Values estimated by a neural network for materials that may not exist (not first-principles results)

We ran ML-r2SCAN+U shifted to the HSE06 gap on MoCr3Y2Sr2O12 [No. 12] and found that its optical birefringence at 589 nm is 0.222.
We ran ML-r²SCAN on Ru9NiV2 [No. 123] and found that its density of electronic states at εF is 1.00 per eV per atom.
When ErPSe4 [P-1] (at 300 K) is calculated with ML-r2SCAN+rVV10, the anharmonic linewidth/frequency (heat-capacity-weighted, %) is 1.85.
When Ga2MgSeS3 [No. 1] is calculated with ML-r²SCAN, the conduction-band polaron binding energy is 29 meV.
We ran ML-r2SCAN+rVV10 on CsTlO [Pmmn] and found that its effective hole mass along the crystallographic c axis is 2.44 m0.
When Ru5MgSc6 [No. 71] is calculated with ML-r²SCAN, the Im ε_inter at ħω = 1.25 eV is 20.0.
When MoLaSr2O6 [No. 12] is calculated with ML-r2SCAN+U, the energy offset ΔE to the next same-spin valence band is 1.774 eV.
We ran ML-r2SCAN with HSE06's shift on amorphous Zn0.63Ga0.13Sn0.12In0.12O1.245 (remark: a learned potential made the glass; this method failed a lab check) and found that its RI at 633 nm is 2.059.
When CuWO4 [P2/c] is calculated with ML-PBEsol+U, the ε0 − ε∞ is 10.9.
When MnV2O6 (manganese(II) metavanadate) [No. 162] is calculated with ML-r2SCAN shifted to the HSE06 gap, the no(589 nm) is 4.19.
When the point defect Ca(In) in TaInCa2O6 [No. 12] is calculated with ML-HSE (remark: further charges may be stable), the donor level (+1/0) below Ec is 4.88 eV.
We ran ML-r2SCAN+rVV10 on Ag5SbS4 (010)/Li3P (10-10) and found that its shortest interatomic distance across the interface is 2.32 angstrom.
We ran ML-r2SCAN+rVV10 on Cu3Au (111)/wurtzite-structured BeO (10−10) (remark: this method failed a lab check) and found that its angle of contact is 127 °.
We ran ML-r²SCAN on Au6Cu4Pd6B [No. 216] and found that its mean ε2 over 800–2500 nm (interband only, no Drude term) is 41.2.
We ran ML-r²SCAN on Mg2BaSi2O7 [No. 31] and found that its max. thickness-mode k² is 4.87 %.
We ran ML-r²SCAN on Rh8Ni14Cu7Co8Hf7 [No. 99] and found that its Im ε_inter at ħω = 0.5 eV is 75.